Estimates, from a fitted model

For each compound: ML-estimated hardness [GPa]; ML-estimated Young's modulus [GPa]
EuCeNaS₃, 2.09 68
Re0.06Ta0.94, 2.78 208
ordered FeHf₀.₃Ti₀.₇, 8.2 229
Mn₆SiS₈, 2.89 70
EuRh6, 2.54 225
Ti0.91Zr0.09, 2.62 114
Ir₀.₉₉₃Co₀.₀₀₉C₀.₀₀₆Sb₀.₉₉₃S₀.₉₉₃, 12.9 227
Pb0.95Fe0.07V1.93Ti0.05I0.01O6 (R3), 3.58 74
TiFe₂O₄F₂, 6.0 161
GaAuSe2, 1.78 52
VScZrLaAs, 4.94 110
Ag₅Rh₄Li, 1.72 136
P₀.₅N₀.₅, 10.7 138
Ca2HoNbO6, 7.8 197
cubic Pt₃Pr₂ (Ia3̄, No. 206), 4.15 96
Co₄LaGe₃Sb₉, 6.3 145